a stack with Hg oxide between amorphous SiO2 and amorphous HfO2 at a coverage of 3.6×10¹⁴ cations/cm² was studied in ML-r2SCAN (remark: a learned potential made the glass; this method failed a lab check; the HfO2 is largely crystalline), where its gate threshold voltage shift equals -0.661 V.

the a-SiO2/a-HfO2 heterostructure with a ternary oxide interlayer of 75 cation% Al and 25 cation% Bi was studied in ML-r2SCAN (remark: a learned potential made the glass; this method failed a lab check; the HfO2 is largely crystalline), where its gate threshold voltage shift equals -0.133 V.